Values estimated by a neural network for materials that may not exist (not simulated directly).

ML-r²SCAN+rVV10 with HSE06 band edges run on I4/mmm WSi2(001) on F-43m GaAs(110) (remark: this method failed a lab check) finished: n-type barrier height = 0.74 eV
ML-r²SCAN+rVV10 run on Ca2N/1L-MoSSe (S side down) finished: work of separation without relaxation = 1.81 J m-2